Surrogate-model predictions for materials that may not exist

[ML-DFT (r2SCAN)] Tl3Sn on ZrO2, interfacial oxygen 4.5 nm⁻² (remark: a learned potential made the glass; this method failed a lab check): metal gate effective work function = 4.8 eV
[ML-r2SCAN+rVV10] PbAs2S4 homobilayer (remark: this method failed a lab check): separation energy per unit area = 0.30 J m⁻²